Surrogate-model predictions

Compound; Method; Remark; W_sep [J m-2]
cubic CaS(100) deposited on orthorhombic InI(111); ML-predicted r²SCAN+rVV10; -; 0.4
orthorhombic Hf₃AlN(021) deposited on cubic SmRh(110); ML-predicted r²SCAN+rVV10; -; 3.1
hexagonal MgB₂(0001) deposited on hexagonal TiB₂(0001); ML-predicted r²SCAN+rVV10; -; 9.3
tetragonal YSi₂(001) deposited on tetragonal Cr₅B₃(001); ML-predicted r²SCAN+rVV10; -; 5.9
cubic Au(100) deposited on rhombohedral Bi₂Te₃(0001); ML-predicted r²SCAN+rVV10; this method failed a lab check: work of separation; 0.9
cubic Au(110) deposited on orthorhombic HfSi(210); ML-predicted r²SCAN+rVV10; -; 2.6
tetragonal W₅Si₃(110) deposited on orthorhombic Cu₃Al(100); ML-predicted r²SCAN+rVV10; -; 3.7
hexagonal BeO(10-10) deposited on orthorhombic BaPdS₂(010); ML-predicted r²SCAN+rVV10; -; 0.5